Estimates, from a fitted model

Columns: ML-estimated band gap [electron volts]; ML-estimated melting point [K]; ML-estimated elastic modulus E [GPa]; ML-estimated heat conductivity [W/mK]
BiAs3(PbO4)3: 3.35, 1200, 73, 1.1
Ibam Cs2ZnTe2: 3.11, 1000, 18.9, 0.69
Cd₂Ta₂S₇: 1.31, 1300, 61, 1.2
SiTe₅: 0.49, 680, 27.4, 2.5
Lu₀.₉Er₀.₁AsO₄: 5.68, 1900, 164, 7.8
K₅TlS₀.₄O₃.₆: 2.26, 940, 32.2, 1.0
ordered W₀.₅Mo₀.₅O₃: 2.62, 1400, 132, 4.7
In₀.₀₁Ga₀.₉₉Sb: 0.68, 950, 80, 20
Ca₆AlB₂N₇: 3.13, 1600, 105, 3.1
Li₂Se₀.₁₅Te₀.₈₅S₃: 2.04, 780, 41.8, 1.3
CuCr₀.₈₆Ti₁.₁₄Se₄: 0.30, 1200, 81, 1.0
CaCu₂GeSe₄: 1.82, 1100, 54, 0.9
BaGa₂SnS₆: 2.88, 1300, 52, 0.9
K₀.₂₅Rb₂.₇₅Li₄B₇O₁₄: 6.44, 1100, 53, 1.9
In1.9Ga0.1Se3: 1.80, 1100, 39.1, 1.1
Ag₂BiS₃ (Pnn2, #34): 0.89, 870, 38.3, 0.35
CdPrB₅O₁₀: 5.15, 1400, 151, 3.0
GeF₆: 6.33, 240, 22.5, 2.7
CdIn₄As₄S: 0.59, 1200, 65, 4.8
Hg₀.₇₅Be₀.₂₅S: 1.53, 1200, 62, 0.9
Li0.2Cu1.8CdSnS4: 1.38, 1200, 62, 2.6
YAgSe₂: 1.86, 1400, 62, 1.0
Al0.71In0.29As0.9Sb0.1: 1.77, 1400, 89, 6.1
InCuSnS4: 1.22, 1100, 73, 1.6